{"formula": "Ca2AlMoO6", "sg": "P21/c", "case": "(001) surface, from the bulk band edges", "xc": "ML-HSE", "E_vac − E_VBM [eV]": 3.07}
{"formula": "CdCsLuS₃", "sg": "Cmcm", "xc": "ML-r²SCAN", "shear modulus [GPa]": 18.5}